Predictions of a model fitted to DFT (not calculations):

Mg5SnAs12O36 (C2/m)
functional: ML-r2SCAN
shear modulus of elasticity: 92 GPa

KInPdI3Br3 (P21)
functional: ML-r2SCAN+rVV10
hole eff. mass: 3.3 m_e

IrSbS (Pbca), S-site N, at the allowed chemical potentials that minimize its formation energy
functional: ML-r2SCAN with HSE06 band edges
remark: further charges may be stable
defect formation energy E^f for a mid-gap Fermi level: 3.09 eV

ScZn2In4 (P4/mmm)
functional: ML-r2SCAN
predicted bandgap: 0.00 eV

La3Ag3Zn8 (105) (Immm)
functional: ML-r2SCAN
specific surface energy: 1.05 J/m2

amorphous ZrO2–ZrTi interface
functional: ML-r2SCAN
remark: a learned potential made the glass; this method failed a lab check
effective work function of the metal on the dielectric: 3.73 eV

ErTh3AgAs6 (Pnma)
functional: ML-r2SCAN+rVV10
incompressibility: 97 GPa

BaV2O4 (P21/c), Ba vacancy hopping, ion charge: 2, path: the easiest
functional: ML-HSE06 on a learned potential's paths
migration barrier: 1.26 eV